## Zr4Li2In5 (I4/mmm), (001) surface
ML-DFT (r2SCAN) results
work function φ: 3.51 eV

## V₃Be (Pnma), (011) surface plane
an ML model of the study of adsorption in HSE06+D4 (starting from r2SCAN+rVV10's structures) results
E_ads of CO (HSE06+D4): -3.32 eV

## Fm-3m NaBr(110) on Pnma LaScO3(100)
ML-r2SCAN+rVV10 results
remark: this method failed a lab check
W_sep: 0.87 J m⁻²

## Mo2C on F-terminated diamond(111)
ML-DFT (r2SCAN) results
interface energy: -2.69 J m⁻²

## a-Si-Y-Al-O-N (cation ratio Si:Y:Al = 81:10:9, N/(N+O) = 0.14)
ML-DFT (r2SCAN) results
remark: a learned potential made the glass
estimated E_gap (incl. tail states): 3.95 eV

## Zr–Co–Hf amorphous alloy (76 at.% Zr, 15 at.% Co and 9 at.% Hf)
ML-DFT (r2SCAN) results
remark: a learned potential made the glass; the modulus is about 15% above a fully relaxed glass's
E-modulus: 68 GPa

## a-In₀.₅₁Ga₀.₂₁W₀.₁₅Sn₀.₁₃Ox
ML-r2SCAN+rVV10 results
remark: a learned potential made the glass
energy of formation ΔEf: -1.91 eV atom⁻¹

## Sr16Ti6IrTaO32 (P-1), temperature: 300
ML-DFT (r2SCAN) results
isotope-pure κph at T = 300 K, averaged over directions (BTE, r2SCAN): 2.41 W/m·K

## ScBi₃ (I4/mmm), (112) surface plane
ML-RPBE results
adsorption energy of atomic chlorine at the GGA-RPBE level: -1.28 eV

## a-Al₀.₇₁Si₀.₂₄Sr₀.₀₅Ox
an ML model of a learned potential results
ρ_mass: 2.84 g/cm^3

## film of cubic AgBr (100) on trigonal BiPO₄ (0001)
ML-r2SCAN+rVV10 with HSE06 band edges results
valence-band offset (AgBr minus BiPO₄): 1.97 eV

## SrZn5Ga7 (Imm2), (110) surface
ML-DFT (r2SCAN) results
work function φ: 3.86 eV

## amorphous Si79Li15In6 oxide
ML-r2SCAN+rVV10 results
remark: a learned potential made the glass
energy of formation ΔEf: -2.84 eV atom⁻¹

## BiVO₄ (I4₁/amd), 300 K
ML-DFT (r2SCAN) results
isotopically pure lattice thermal conductivity: 1.85 W/m·K

## Au8Sn2In3 (P2/m)
ML-DFT (r2SCAN) results
formation energy per atom: -0.10 eV atom⁻¹

## GaN/a-Zr₀.₉In₀.₁O₁.₉₅ interface
ML-r2SCAN with hybrid band edges results
remark: a learned potential made the glass; this method failed a lab check
conduction-band offset (Zr₀.₉In₀.₁O₁.₉₅ minus GaN): 0.99 eV

## Ba(OH)Br (P6₃mc), (101̄1) surface plane
ML-DFT (r2SCAN) results
γ_surf: 0.32 J m⁻²

## AlGaSb₂ (110) with a CrB overlayer
ML-r2SCAN with HSE06 band edges results
remark: this method failed a lab check
Schottky barrier height for electrons: 0.28 eV

## NaTcF₅ (C2/c), (001) surface plane, from the bulk band edges
ML-hybrid DFT (HSE06) results
ionization potential (IP): 8.39 eV

## Rb3Ta(O2)4 (I-42m)
ML-DFT (r2SCAN) results
estimated energy band gap: 3.93 eV

## a-Si–Sb–Te (18 at.% Si, 25 at.% Sb and 57 at.% Te)
an ML model of a learned potential results
ρ_mass: 5.08 g/cm^3

## amorphous SiO2/HfO2 with an oxide layer of 50% Ac and 50% Ce, at 3.6×10¹⁴ cations/cm²
ML-DFT (r2SCAN) results
remark: a learned potential made the glass; this method failed a lab check; the HfO2 is largely crystalline
ΔVT: -0.540 V

## a-ZrO₂/Zn₃Mo interface, with 4.5 O/nm² at the interface
ML-DFT (r2SCAN) results
remark: a learned potential made the glass
work of adhesion Wad for rigid separation: 2.61 J m⁻²

## SmBiS₃ (P2₁/m)
ML-r2SCAN+rVV10 results
isotope-pure κph at T = 300 K, averaged over directions (BTE, r2SCAN): 2.36 W/m·K

## Mn₃Ga₁₀Ru₁₂Pt₆Rh₂ (I4mm)
ML-hybrid DFT (HSE06) results
estimated energy band gap: 0.00 eV

## Si (110) with a Nb₃Sn overlayer
ML-DFT (r2SCAN) results
interface energy: 0.23 J m⁻²

## LaNiGeH (P4/nmm), neutral La vacancy, La-rich
ML-DFT (r2SCAN) results
ΔEf: 4.62 eV

## Cu₄CdSn₂S₇ (Cc), interstitial Cl atom
an ML model of the study of a defect (r2SCAN, against HSE06's band edges) results
remark: further charges may be stable
mid-gap defect formation energy in the most favourable chemical-potential limit: 2.71 eV

## Hf3SiN (Cmcm)
ML-DFT (r2SCAN) results
unscreened plasma frequency: 3.56 eV

## NaMgZn2GaO5 (P21)
ML-DFT (r2SCAN) results
ion-clamped dielectric constant (r²SCAN): 3.36

## titanium containing dissolved chromium at 700 kelvin
ML-DFT (r2SCAN) results
intergranular segregation free energy: -0.19 eV

## RbErSiS4 (P212121)
ML-r2SCAN+rVV10 results
remark: without LO-TO splitting
highest Γ-point phonon frequency: 575 cm⁻¹